* Sr$_{2}$CoIr$_{2}$ [Immm]: ML-DFT-r2SCAN longitudinal sound velocity 3.8 km s⁻¹
* Sc$_{2}$Pd$_{3}$CuGa$_{4}$ [P$\bar{4}$m2]: ML-DFT-r2SCAN longitudinal sound velocity 4.4 km s⁻¹
* Ti$_{2}$Al$_{2}$Zn [R$\bar{3}$m]: ML-DFT-r2SCAN longitudinal sound velocity 6.7 km s⁻¹
* ZrNbMn$_{4}$ [P6/mmm]: ML-DFT-r2SCAN longitudinal sound velocity 5.4 km s⁻¹
* WCaBP$_{2}$O$_{9}$ [P$\bar{1}$]: ML-DFT-r2SCAN longitudinal sound velocity 5.6 km s⁻¹
* HfTaC [Pnma]: ML-DFT-r2SCAN longitudinal sound velocity 5.2 km s⁻¹
* SrIF [P4/nmm]: ML-r2SCAN+rVV10 longitudinal sound velocity 3.2 km s⁻¹
* Sr$_{2}$Mo$_{2}$O$_{7}$ [R3m]: ML-DFT-r2SCAN longitudinal sound velocity 6.6 km s⁻¹
* Ba2Mg [I4/mmm]: ML-DFT-r2SCAN longitudinal sound velocity 2.6 km s⁻¹
* Cr2Rh3Pt [P4/mmm]: ML-DFT-r2SCAN longitudinal sound velocity 5.6 km s⁻¹
* Sr$_{2}$Pt$_{7}$SiP$_{3}$ [I$\bar{4}$m2]: ML-DFT-r2SCAN longitudinal sound velocity 4.1 km s⁻¹
* YMg$_{2}$V [P4/mmm]: ML-DFT-r2SCAN longitudinal sound velocity 5.1 km s⁻¹
* Hf2IrMgB [P4/mmm]: ML-DFT-r2SCAN longitudinal sound velocity 4.8 km s⁻¹
* NbNi$_{2}$Cu$_{2}$ [Cmcm]: ML-DFT-r2SCAN longitudinal sound velocity 5.7 km s⁻¹
* Ta$_{3}$Mo$_{2}$ [I4/mmm]: ML-DFT-r2SCAN longitudinal sound velocity 4.7 km s⁻¹
* CaSc$_{3}$Cu$_{8}$ [P3m1]: ML-DFT-r2SCAN longitudinal sound velocity 5.1 km s⁻¹
* VNiPd$_{6}$ [P4/mmm]: ML-DFT-r2SCAN longitudinal sound velocity 5.0 km s⁻¹
* Cs7Ga7MoWS22 [P-1]: ML-r2SCAN+rVV10 longitudinal sound velocity 2.9 km s⁻¹
* Pb$_{4}$Hf$_{3}$TiO$_{12}$ [Cm]: ML-DFT-r2SCAN longitudinal sound velocity 4.6 km s⁻¹
* Mg3ZrNbZnRh2 [P2/m]: ML-DFT-r2SCAN longitudinal sound velocity 5.1 km s⁻¹
* LiSr$_{4}$(BO$_{3}$)$_{3}$ [Ama2]: ML-DFT-r2SCAN longitudinal sound velocity 6.1 km s⁻¹
* Se$_{16}$Au$_{12}$ [P2$_{1}$/c]: ML-r2SCAN+rVV10 longitudinal sound velocity 2.5 km s⁻¹
* MgCs(SO4)2 [P-1]: ML-DFT-r2SCAN longitudinal sound velocity 4.0 km s⁻¹
* Ca$_{2}$CoPdSn [P4/mmm]: ML-DFT-r2SCAN longitudinal sound velocity 4.3 km s⁻¹